Surrogate-model predictions

| Crystal | Symmetry | System | Theory | Remark | Result |
|---|---|---|---|---|---|
| monoclinic HfO2 | P21/c | interstitial Be next to interstitial Cr | surrogate HSE06 | shallow levels aren't counted | transition level ε(3+/4+) measured from the VBM 2.44 eV |
| ordered Hf0.5Zr0.5O2 | Pc, no. 7 | complex of magnesium substituting for zirconium and aluminum substituting for zirconium, ordered alloy | ML-HSE06 | shallow levels aren't counted | transition level ε(3−/−) measured from the VBM 1.74 eV |
| wurtzite gallium nitride | - | complex of antimony substituting for gallium and lutetium substituting for gallium | ML-HSE06 | shallow levels aren't counted | transition level ε(+/2+) measured from the VBM 3.19 eV |
| 3C-silicon carbide | - | complex of a vacancy on the silicon sublattice and zinc substituting for carbon | surrogate HSE06 | shallow levels aren't counted | transition level ε(+/2+) measured from the VBM 0.02 eV |
| h-boron nitride | - | complex of an interstitial copper atom and germanium substituting for boron | ML-HSE06 | shallow levels aren't counted | transition level ε(−/0) measured from the VBM 5.2 eV |
| m-zirconia | - | complex of an interstitial nitrogen atom and silicon substituting for zirconium | ML-estimated HSE06 | shallow levels aren't counted | transition level ε(2+/3+) measured from the VBM 1.53 eV |
| theta-alumina | C2/m, no. 12 | complex of a vacancy on the aluminum sublattice and tantalum substituting for aluminum | ML-estimated HSE06 | shallow levels aren't counted | transition level ε(0/+) measured from the VBM 0.89 eV |
| hafnium silicate | I41/amd, no. 141 | complex of an interstitial cobalt atom and fluorine substituting for oxygen | surrogate HSE06 | shallow levels aren't counted | transition level ε(0/2+) measured from the VBM 4.65 eV |
| 2H-molybdenum disulfide | - | complex of fluorine substituting for sulfur and chlorine substituting for sulfur | ML-estimated HSE06 | shallow levels aren't counted | transition level ε(−/0) measured from the VBM 1.39 eV |
| β-silicon nitride | P63/m, no. 176 | complex of sodium substituting for silicon and beryllium substituting for silicon | ML-estimated HSE06 | shallow levels aren't counted | transition level ε(2−/−) measured from the VBM 1.76 eV |
| beta-gallium oxide | C2/m, no. 12 | complex of manganese substituting for gallium and indium substituting for gallium | ML-predicted HSE06 | shallow levels aren't counted | transition level ε(0/+) measured from the VBM 1.7 eV |
| 2H-tungsten diselenide | - | complex of manganese substituting for tungsten and fluorine substituting for selenium | estimated HSE06 | shallow levels aren't counted | transition level ε(−/0) measured from the VBM 1.34 eV |